Estimated by a model fitted to DFT

We ran ML-predicted r2SCAN+rVV10 on P-6m2 NbN(10-11) on P4/mmm MnPt(001) and found that its work of interfacial separation is 3.46 J m-2.
We ran ML-predicted r2SCAN+rVV10 on TiRe(111) [Pm$\bar{3}$m] grown on TiGe$_2$(111) [Fddd] and found that its work of interfacial separation is 4.52 J m-2.
We ran ML-predicted r2SCAN+rVV10 on Pm-3m PrMg(100) on Pnma CaSnO3(001) (remark: this method failed a lab check: work of separation) and found that its work of interfacial separation is 3.43 J m-2.
We ran ML-predicted r2SCAN+rVV10 on Rb$_3$AuO(100) [Pm$\bar{3}$m] grown on Ca$_3$Ti$_2$O$_7$(100) [Cmc2$_1$] and found that its work of interfacial separation is 0.5 J m-2.